Estimated by a model fitted to DFT

Fe(110)/CaMoO₄(112) (scheelite structure); surrogate r²SCAN+rVV10 (remark: this method failed a lab check: a work of adhesion's change between two substrates); interfacial cleavage energy 1.06 J/m2